compound	space group	system	method	ionization energy [eV]
KHg2AlTe4	#23	(1 0 0) face	ML-DFT (r2SCAN)	5.7